Surrogate-model predictions

Calculations on L12 VIr3(100) with a hexagonal Nb2AlC(0001) overlayer with estimated r2SCAN+rVV10 yield an ideal work of separation (W_sep) of 6.5 J m-2.
Calculations on rock-salt KI(100) with a chalcopyrite MgGeP2(100) overlayer with estimated r2SCAN+rVV10 yield an ideal work of separation (W_sep) of 0.3 J m-2.
Calculations on cubic Si(110) with a cubic SrN2O6(110) overlayer with estimated r2SCAN+rVV10 yield an ideal work of separation (W_sep) of 1.1 J m-2.
Calculations on I4/mcm Ir3Si(110) on P63/mmc Be(0001) with estimated r2SCAN+rVV10 yield an ideal work of separation (W_sep) of 5.4 J m-2.
With estimated r2SCAN+rVV10, we obtain for W(110) in contact with tugarinovite-structured MoO2(010) (remark: this method has passed no lab check, and failed one on pairs that react) a separation work of 3.3 J m-2.
Calculations on I4/mcm CoSn2(101) on P63/mmc C(0001) with estimated r2SCAN+rVV10 yield an ideal work of separation (W_sep) of 0.3 J m-2.
With estimated r2SCAN+rVV10, we obtain for hexagonal Mg(0001) with a cubic Sr3SnO(100) overlayer an ideal work of separation (W_sep) of 1 J m-2.
Calculations on perovskite LaRhO3(001) with a spinel ZnCr2O4(110) overlayer with estimated r2SCAN+rVV10 yield an ideal work of separation (W_sep) of 2.9 J m-2.
With estimated r2SCAN+rVV10, we obtain for hexagonal CuScO2(11-22) with a tetragonal CuGaSe2(101) overlayer an ideal work of separation (W_sep) of 1.3 J m-2.
With estimated r2SCAN+rVV10, we obtain for post-perovskite CaPtO3(110) with a sillenite Bi12SiO20(110) overlayer an ideal work of separation (W_sep) of 1.8 J m-2.
Calculations on Imm2 Cu2SnTe3(010) on P21/c As2Se3(010) with estimated r2SCAN+rVV10 (remark: this method failed a lab check: work of separation) yield an ideal work of separation (W_sep) of 0.4 J m-2.
Calculations on tetragonal Sr2ZnN2(110) with a tetragonal Zr2Si(101) overlayer with estimated r2SCAN+rVV10 (remark: this method failed a lab check: work of separation) yield an ideal work of separation (W_sep) of 1.8 J m-2.
Calculations on F-43m SiGe(110) on I41/amd BaCu2O2(100) with estimated r2SCAN+rVV10 yield an ideal work of separation (W_sep) of 0.9 J m-2.
With estimated r2SCAN+rVV10, we obtain for tetragonal WB(001) with a cubic NiAl(110) overlayer an ideal work of separation (W_sep) of 3.9 J m-2.
Calculations on hexagonal TiB2(10-11) with a hcp Lu(10-11) overlayer with estimated r2SCAN+rVV10 yield an ideal work of separation (W_sep) of 3.4 J m-2.
With estimated r2SCAN+rVV10, we obtain for CsCl-type LiTl(110) with a rhombohedral MoB2(10-11) overlayer an ideal work of separation (W_sep) of 2.2 J m-2.
Calculations on trigonal MgI2(0001) with a cubic GaAs(111)A overlayer with estimated r2SCAN+rVV10 yield an ideal work of separation (W_sep) of 0.3 J m-2.
Calculations on Fm-3m TaN(100) on P6/mmm NbAu2(10-10) with estimated r2SCAN+rVV10 yield an ideal work of separation (W_sep) of 3.2 J m-2.
Calculations on monoclinic Sc2Si2O7(010) with an orthorhombic Nb3B4(001) overlayer with estimated r2SCAN+rVV10 (remark: this method failed a lab check: work of separation) yield an ideal work of separation (W_sep) of 1.8 J m-2.
With estimated r2SCAN+rVV10, we obtain for orthorhombic RuB2(100) with a rhombohedral Zr3O(11-23) overlayer an ideal work of separation (W_sep) of 4.3 J m-2.
With estimated r2SCAN+rVV10, we obtain for cubic Sc3InN(100) with a hexagonal NbSi2(10-10) overlayer an ideal work of separation (W_sep) of 2.9 J m-2.
Calculations on fluorite-type NiSi2(110) with a cubic ScAs(100) overlayer with estimated r2SCAN+rVV10 yield an ideal work of separation (W_sep) of 1.2 J m-2.
Calculations on Al(001) in contact with zircon-structured ZrSiO4(101) with estimated r2SCAN+rVV10 (remark: this method failed a lab check: a work of adhesion's change between two substrates) yield a separation work of 1.4 J m-2.
Calculations on cubic Ge(111) with a cubic Ir(111) overlayer with estimated r2SCAN+rVV10 (remark: this method failed a lab check: work of separation) yield an ideal work of separation (W_sep) of 3 J m-2.